Estimates for ideal, clean interfaces

Crystal & Theory & W_sep [J m-2] \\
\hline
molybdenum diselenide (0001) [P6_3/mmc]/zinc sulfide (10-10) [P6_3mc] interface & estimated r2SCAN+rVV10 & 0.25 \\
antimony selenide (100) [Pnma]/strontium hafnate (001) [Pnma] interface & estimated r2SCAN+rVV10 & 0.57 \\